Machine-learning estimates (not calculations):

[ML-r2SCAN+rVV10] whewellite (CaC2O4·H2O): mean electron effective mass = 5.0 m_e
[ML-HSE06] SiV4Se8 (space group F-43m, No. 216): mean electron effective mass = 0.66 m_e
[ML-r2SCAN+U] Ba4Fe4O11 (space group Pnnm, No. 58): mean electron effective mass = 2.75 m_e
[ML-r2SCAN+rVV10] Y2Mn2Te5 (space group P2): mean electron effective mass = 0.80 m_e
[ML-r2SCAN+rVV10] Ca6Sb3P (space group P21/c, No. 14): mean electron effective mass = 0.67 m_e
[ML-r2SCAN+rVV10] BaLaAgS3 (space group C2/m, No. 12): mean electron effective mass = 0.49 m_e
[ML-r2SCAN+rVV10] Rb3AuI2 (space group P-3m1, No. 164): mean electron effective mass = 0.55 m_e
[ML-r2SCAN] Na4YCu2H9O9 (space group P-1): mean electron effective mass = 16.8 m_e
[ML-r2SCAN] thorium nitride fluoride (space group Pnma, No. 62): mean electron effective mass = 1.53 m_e
[ML-r2SCAN] Ti2Al2PbO8 (space group P21, No. 4): mean electron effective mass = 6.1 m_e
[ML-r2SCAN+U] La4Cu2ZnMoO12 (space group C2/m, No. 12): mean electron effective mass = 4.1 m_e
[ML-r2SCAN+U+rVV10] ZnSnF4 (space group C2, No. 5): mean electron effective mass = 0.88 m_e
[ML-r2SCAN] AgVF6 (space group P42/mcm, No. 132): mean electron effective mass = 13.1 m_e
[ML-r2SCAN+U] SmMoO3 (space group Pnma, No. 62): mean electron effective mass = 1.48 m_e
[ML-r2SCAN] BaAlSi5O2N7 (space group C2/m, No. 12): mean electron effective mass = 0.66 m_e
[ML-r2SCAN+rVV10] KPtPaTe3 (space group Cmcm, No. 63): mean electron effective mass = 14.0 m_e
[ML-r2SCAN] Sn4Sb9Ru3O24 (space group Pnma, No. 62): mean electron effective mass = 8.2 m_e
[ML-HSE06 with spin-orbit coupling where it matters, over all directions] ZrReSnOF4 (space group P2/c, No. 13), carriers: electrons: mean electron effective mass = 0.89 m_e
[ML-r2SCAN+rVV10] Tl2HgBr8 (space group C2/m, No. 12): mean electron effective mass = 0.37 m_e
[ML-r2SCAN] C9H6S2 (space group Pbcm, No. 57): mean electron effective mass = 3.3 m_e
[ML-r2SCAN] Cu2MgGeO4 (space group P-1, No. 2): mean electron effective mass = 0.55 m_e
[ML-r2SCAN+rVV10] RbAgS3 (space group C2/c, No. 15): mean electron effective mass = 0.79 m_e
[ML-r2SCAN+rVV10] Bi5AgSe8 (space group I-4, No. 82): mean electron effective mass = 0.34 m_e
[ML-r2SCAN] Be2Hf7O16 (space group Fm-3m, No. 225): mean electron effective mass = 1.12 m_e
[ML-r2SCAN+U] Fe15ScO24 (space group Aem2, No. 39): mean electron effective mass = 4.5 m_e
[ML-r2SCAN+U] Sr2CeTaO6 (space group P21/c, No. 14): mean electron effective mass = 1.14 m_e
[ML-r2SCAN] Ga2V4S7 (space group R3m): mean electron effective mass = 1.60 m_e
[ML-r2SCAN+U] palladium(II) fluoride (space group Pbcn, No. 60): mean electron effective mass = 2.9 m_e
[ML-r2SCAN] CaZnInGe2F9 (space group P-1): mean electron effective mass = 0.98 m_e
[ML-r2SCAN+rVV10] Tl2PtSe2S6 (space group P-3, No. 147): mean electron effective mass = 0.63 m_e
[ML-r2SCAN] Na2NpTaO6 (space group R3, No. 146): mean electron effective mass = 7.1 m_e
[ML-r2SCAN+rVV10] Yb4GdThF12 (space group P21/c, No. 14): mean electron effective mass = 3.0 m_e